Rough figures, taken from calculations and perturbed at random

Within approximate r2SCAN meta-GGA, Ge interstitial migration in monoclinic zirconia (q=0) is found to have a ΔEm for migration in the (1 0 0) plane of 2.7 eV. Within approximate HSE06 hybrid DFT, C on O's site next to Hf on Si's site in alpha-quartz SiO2 (P3221) (remark: C_O–Hf_Si(+3) has rearranged away from the named sites; C_O–Hf_Si(+3) may not be converged; C_O–Hf_Si(+2) may not be converged; the host may rearrange around C_O–Hf_Si(+2); the host may rearrange around C_O–Hf_Si(+3)) is found to have a (3+/2+) CTL above the VBM of 1.17 eV. Within approximate HSE06 hybrid DFT, P on N's site next to S on N's site in wurtzite GaN (P63mc) is found to have a binding energy of the complex (> 0 is attractive) for p-type limit, EF = Ev of -0.22 eV. Within approximate HSE06 hybrid DFT, the (F_i + Si_C) complex in 4H-silicon carbide is found to have a binding energy of the complex (> 0 is attractive) for Si_C (q = +1) + F_i (q = +1) + h⁺ -> (Si_C-F_i) (q = +3) of 2.37 eV.